Estimates for ideal, clean interfaces

D03 LaMg3(110)/fcc Au(100)
functional: surrogate r2SCAN+rVV10
work per unit area to separate the interface into two free surfaces: 3.1 J/m²